Q: What does ML-r2SCAN+U+rVV10 give for triclinic K2MnCdCl6 in P-1?
A: The distance to the next conduction band of its spin is 0.77 eV.

Task: estimate the ML-DFT (r2SCAN) result for tetragonal ZrMg4Mn5 in P4/mmm.
Answer: interband ε2 (3 eV) 10.0

Task: estimate the ML-DFT (r2SCAN) result for hexagonal Ce3AgGeS7 in P63.
Answer: predicted least direct gap 0.82 eV

Q: What does ML-DFT (r2SCAN) give for orthorhombic Ca2CuPO in Ccce (at 300 K)?
A: The tunnelling percent of conductivity is 5.2.